Rough figures, taken from calculations and perturbed at random

m-hafnium dioxide, N–Si defect pair (N_{O}–Si_{Hf}) by approximate HSE06 (remark: some electrons of N_O–Si_Hf(-2) may be the host's own) => (-/2-) defect level above the top of the valence band 5.47 eV
monoclinic zirconium oxide (space group P2_1/c), Si–F defect pair (Si_{Zr}–F_{i}) by approximate HSE06 (remark: Si_Zr–F_i can rearrange into a lower defect; the host may rearrange around Si_Zr–F_i(+2); F_i(+1) can rearrange into a lower defect; F_i can rearrange into a lower defect) => pairing energy for (Si_{Zr}–F_{i})•• from Si_{Zr}• + F_{i}• (isolated defects minus complex) 0.65 eV
α-Al2O3 (space group R-3c), Si on Al's site by approximate HSE06 => (+/-) defect level above the top of the valence band 6.96 eV